Predictions of a model fitted to DFT for materials that may not exist (not calculations)

crystal & functional & remark & work of separation [J/m²] \\
\hline
Cmcm InPO4(001) on R-3c AlF3(10-14) & ML-r2SCAN+rVV10 & this method failed a lab check & 1.34 \\
Sr$_3$BiN(110) deposited on InAs(110) & ML-r2SCAN+rVV10 & this method failed a lab check & 0.76 \\